Estimated by a model fitted to DFT

A Zn atom occupying a Si site paired with an extra, interstitial C atom in β-Si3N4 was studied in estimated HSE06, where its energy released by the reaction Zn_Si(-1) + C_i(+1) → Zn_Si–C_i(0) equals 2.95 eV. Within ML-predicted HSE06, the I_O-Sc_Si complex in α-quartz SiO2 is found to have a binding energy for E_F pinned at the conduction band's bottom of 0.94 eV. The 1NN complex of one N atom in an interstitial position with a vacancy left by a missing Si atom in SiGe, ordered as zinc blende (the real alloy is random) was studied in ML-HSE06, where its complex binding energy with E_F at the conduction band's bottom equals 1.05 eV. C occupying one O site next to one F atom in place of a host O atom in hexagonal La2O3 was studied in surrogate HSE06, where its neutral-state association energy equals 2.15 eV.